Machine-learning estimates.

We ran ML-DD-RSH-CAM on Sr on the Sc site in Sr2Sc2B4O11 in #15 (remark: further charges may be stable) and found that its transition level above valence band (0/-1) is 2.0 eV.
We ran ML-r²SCAN with HSE06 band edges on N on the O site in MgRa2C6O6N6 in #148 (remark: further charges may be stable) and found that its transition level above valence band (0/-1) is 2.8 eV.
We ran ML-HSE on Tb at the Hf position in SnHfS3 in #62 (remark: further charges may be stable; 4f levels left out) and found that its transition level above valence band (0/-1) is 0.0 eV.
When an O interstitial in ordered inverse spinel magnesium gallate in #91 is calculated with ML-r²SCAN with HSE06 band edges (remark: further charges may be stable), the transition level above valence band (0/-1) is 3.7 eV.